Pnma CsPbBr3(010) covered by Fd-3m Ge(110) by ML-r2SCAN+rVV10 → shortest nearest-neighbor distance across the interface 2.4 angstrom
ScPSe3S (P-1) by ML-r2SCAN with spin–orbit coupling → VB spin-splitting coefficient α 0.000 eV Å